formula	functional	electron injection barrier [eV]
Nb2O5(110) (B-type pentoxide structure)–TiN(001) interface	ML-r²SCAN+rVV10 with HSE06 band edges	0.5